Machine-learning estimates, not calculations

Crystal; Functional; Remark; Result
LiGa (100) deposited on MgPd (110); ML-r2SCAN+rVV10; -; work of interfacial separation 1.86 J m-2
RuAl (110)–Nb2C (01−11) interface; ML-r2SCAN+rVV10; this method has passed no lab check, and failed one on pairs that react; work of separation (WoS) 4.18 J m-2
TiSi (210) deposited on Pd (111); ML-r2SCAN+rVV10; -; work of interfacial separation 4.25 J m-2
Co (0001)–Mo5Si3 (101) interface; ML-r2SCAN+rVV10; this method has passed no lab check, and failed one on pairs that react; work of separation (WoS) 4.1 J m-2
F-43m NbRuSb(100) on I41/amd ThCl4(001); ML-r2SCAN+rVV10; -; work of interfacial separation 0.87 J m-2
TmAu (111) deposited on PdAs2 (111); ML-r2SCAN+rVV10; -; work of interfacial separation 3.09 J m-2
Bi3Se4 (0001) deposited on PtSn (10-10); ML-r2SCAN+rVV10; -; work of interfacial separation 0.4 J m-2
Mo3Si (111) deposited on Zr3Al3C5 (0001); ML-r2SCAN+rVV10; -; work of interfacial separation 3.64 J m-2
I41/a ZrGeO4(112) on R-3m RbDyO2(0001); ML-r2SCAN+rVV10; -; work of interfacial separation 0.57 J m-2
Be (0001) deposited on Pt (100); ML-r2SCAN+rVV10; -; work of interfacial separation 5.28 J m-2
Co2Al9 (011) deposited on Hf (10-11); ML-r2SCAN+rVV10; -; work of interfacial separation 3.72 J m-2
V5Si3 (100) deposited on Mg2SiO4 (100); ML-r2SCAN+rVV10; this method failed a lab check: work of separation; work of interfacial separation 1.45 J m-2
P-6m2 MoP(10-11) on P63/mmc Ru2B3(10-10); ML-r2SCAN+rVV10; -; work of interfacial separation 4.3 J m-2
SnTe (111) deposited on ZrMo2O8 (20-1); ML-r2SCAN+rVV10; -; work of interfacial separation 0.44 J m-2
P63/mmc Be(10-11) on Fd-3m YIr2(111); ML-r2SCAN+rVV10; -; work of interfacial separation 3.6 J m-2
Si (111) deposited on RbF (100); ML-r2SCAN+rVV10; -; work of interfacial separation 0.6 J m-2
As2O5 (101) deposited on SiO2 (101) (P41212); ML-r2SCAN+rVV10; -; work of interfacial separation 1.14 J m-2
Sn (100)–Al-terminated Ti2AlC (0001) interface; ML-r2SCAN+rVV10; this method has passed no lab check, and failed one on pairs that react; work of separation (WoS) 1.51 J m-2
Ga (100) deposited on Ag4SiO4 (101); ML-r2SCAN+rVV10; this method failed a lab check: work of separation; work of interfacial separation 1.61 J m-2
ScAs (100) deposited on Ru5Si3 (010); ML-r2SCAN+rVV10; -; work of interfacial separation 2.5 J m-2
monoclinic BiVO4 (010) deposited on tetragonal HfO2 (001); ML-r2SCAN+rVV10; -; work of interfacial separation 2.16 J m-2
Ti3AlN (100) deposited on La4Ti3O12 (0001); ML-r2SCAN+rVV10; this method failed a lab check: work of separation; work of interfacial separation 1.63 J m-2
TlCl (110) deposited on Si3Ge (112) [diamond structure (110)]; ML-r2SCAN+rVV10; -; work of interfacial separation 0.76 J m-2
Fm-3m Li2S(110) on P4/nmm AgLaOS(001); ML-r2SCAN+rVV10; -; work of interfacial separation 0.82 J m-2
Nb5Ge3 (110) deposited on MnIr (110); ML-r2SCAN+rVV10; -; work of interfacial separation 4.31 J m-2
Pm-3m NiAl(110) on P63/mmc Er(10-11); ML-r2SCAN+rVV10; -; work of interfacial separation 2.95 J m-2
NaO (10-10) deposited on BaZrO3 (110); ML-r2SCAN+rVV10; -; work of interfacial separation 1.96 J m-2
TaSe3 (001) deposited on ZnSe (110); ML-r2SCAN+rVV10; this method failed a lab check: work of separation; work of interfacial separation 0.28 J m-2
PdSb2 (100) deposited on CuAl (001); ML-r2SCAN+rVV10; -; work of interfacial separation 1.74 J m-2
TaSb2 (10-1) deposited on Cu3Au (111); ML-r2SCAN+rVV10; -; work of interfacial separation 1.57 J m-2
Fm-3m TaC(100) on Pm-3m HfIr3(100); ML-r2SCAN+rVV10; -; work of interfacial separation 3.98 J m-2
Au (110) deposited on NiS (02-21); ML-r2SCAN+rVV10; -; work of interfacial separation 1.45 J m-2